* SiScOx glass (Si:Sc = 85:15): ML-HSE06 hybrid DFT (remark: a learned potential made the glass) predicted electronic band gap taking tail states into account 5.90 eV
* Ge–Si–As–Te–Se glass (21 at.% Ge, 19 at.% Si, 16 at.% As, 34 at.% Te and 10 at.% Se): ML-HSE06 hybrid DFT (remark: a learned potential made the glass) predicted band gap excluding tail states 1.57 eV
* Al-Si-La-O-N glass (cation ratio Al:Si:La = 43:40:17, N/(N+O) = 0.11): ML-HSE06 hybrid DFT (remark: a learned potential made the glass) predicted electronic band gap taking tail states into account 4.73 eV
* amorphous Ge22Si21Te57: ML-r²SCAN+D3 (remark: a learned potential made the glass) predicted band gap excluding tail states 1.14 eV
* YGeScOx glass (Y:Ge:Sc = 44:40:16): ML-r2SCAN meta-GGA (remark: a learned potential made the glass) predicted electronic band gap taking tail states into account 3.99 eV
* TaSiOx glass (Ta:Si = 54:46): ML-HSE06 hybrid DFT (remark: a learned potential made the glass) predicted electronic band gap taking tail states into account 5.02 eV
* amorphous Si12Sb6Se82: ML-r²SCAN+D3 (remark: a learned potential made the glass) predicted band gap excluding tail states 1.63 eV
* La-Si-Ta-O-N glass (cation ratio La:Si:Ta = 52:41:7, N/(N+O) = 0.17): ML-r2SCAN meta-GGA (remark: a learned potential made the glass) predicted electronic band gap taking tail states into account 3.48 eV
* Ga–Ge–S glass (28 at.% Ga, 12 at.% Ge and 60 at.% S): ML-HSE06 hybrid DFT (remark: a learned potential made the glass) predicted band gap excluding tail states 2.95 eV
* Ge–Te–Se glass (33 at.% Ge, 60 at.% Te and 7 at.% Se): ML-HSE06 hybrid DFT (remark: a learned potential made the glass) predicted band gap excluding tail states 1.27 eV
* SiTiLaOx glass (Si:Ti:La = 67:21:12): ML-HSE06 hybrid DFT (remark: a learned potential made the glass) predicted electronic band gap taking tail states into account 4.80 eV
* SiAlLaOx glass (Si:Al:La = 65:19:16): ML-r2SCAN meta-GGA (remark: a learned potential made the glass) predicted electronic band gap taking tail states into account 4.38 eV
* amorphous Ga15Se57Te28: ML-HSE06 hybrid DFT (remark: a learned potential made the glass) predicted band gap excluding tail states 1.48 eV
* As–Sb–Se glass (25 at.% As, 16 at.% Sb and 59 at.% Se): ML-HSE06 hybrid DFT (remark: a learned potential made the glass) predicted band gap excluding tail states 2.02 eV
* Si–Sb–Te glass (26 at.% Si, 5 at.% Sb and 69 at.% Te): ML-r²SCAN+D3 (remark: a learned potential made the glass) predicted band gap excluding tail states 1.29 eV
* LaSiTiAlOx glass (La:Si:Ti:Al = 42:39:10:9): ML-r2SCAN meta-GGA (remark: a learned potential made the glass) predicted electronic band gap taking tail states into account 3.75 eV
* amorphous As19Ga15Ge6S60: ML-r²SCAN+D3 (remark: a learned potential made the glass) predicted band gap excluding tail states 1.98 eV
* amorphous Ge24Si4Te57Se15: ML-r²SCAN+D3 (remark: a learned potential made the glass) predicted band gap excluding tail states 1.05 eV
* amorphous Al73Si23Ti4 oxide: ML-r2SCAN meta-GGA (remark: a learned potential made the glass) predicted electronic band gap taking tail states into account 3.34 eV
* amorphous Si81Ir12Sr7 oxide: ML-HSE06 hybrid DFT (remark: a learned potential made the glass) predicted electronic band gap taking tail states into account 4.79 eV
* Al-Si-O-N glass (cation ratio Al:Si = 70:30, N/(N+O) = 0.21): ML-HSE06 hybrid DFT (remark: a learned potential made the glass) predicted electronic band gap taking tail states into account 4.40 eV
* Ge–As–Sb–Te–Se glass (15 at.% Ge, 8 at.% As, 14 at.% Sb, 25 at.% Te and 38 at.% Se): ML-HSE06 hybrid DFT (remark: a learned potential made the glass) predicted band gap excluding tail states 1.75 eV
* Ge–Sb–Te–Se glass (24 at.% Ge, 9 at.% Sb, 45 at.% Te and 22 at.% Se): ML-r²SCAN+D3 (remark: a learned potential made the glass) predicted band gap excluding tail states 1.11 eV
* amorphous Ga76La24 oxide: ML-HSE06 hybrid DFT (remark: a learned potential made the glass) predicted electronic band gap taking tail states into account 4.50 eV
* Ga–Ge–Si–Te glass (14 at.% Ga, 8 at.% Ge, 7 at.% Si and 71 at.% Te): ML-r²SCAN+D3 (remark: a learned potential made the glass) predicted band gap excluding tail states 1.01 eV
* amorphous As89Al11 oxynitride with 12% N: ML-HSE06 hybrid DFT (remark: a learned potential made the glass) predicted electronic band gap taking tail states into account 3.78 eV
* ScAlTaOx glass (Sc:Al:Ta = 63:20:17): ML-HSE06 hybrid DFT (remark: a learned potential made the glass) predicted electronic band gap taking tail states into account 5.04 eV
* amorphous Si54Sr41La5 oxide: ML-HSE06 hybrid DFT (remark: a learned potential made the glass) predicted electronic band gap taking tail states into account 5.42 eV
* amorphous Ge43Si9Ga3Te45: ML-r²SCAN+D3 (remark: a learned potential made the glass) predicted band gap excluding tail states 1.06 eV
* Ge–Si–Te–Se glass (13 at.% Ge, 15 at.% Si, 27 at.% Te and 45 at.% Se): ML-HSE06 hybrid DFT (remark: a learned potential made the glass) predicted band gap excluding tail states 1.93 eV
* SiLaAlOx glass (Si:La:Al = 58:37:5): ML-HSE06 hybrid DFT (remark: a learned potential made the glass) predicted electronic band gap taking tail states into account 5.78 eV
* AlMgScYOx glass (Al:Mg:Sc:Y = 54:27:10:9): ML-HSE06 hybrid DFT (remark: a learned potential made the glass) predicted electronic band gap taking tail states into account 5.07 eV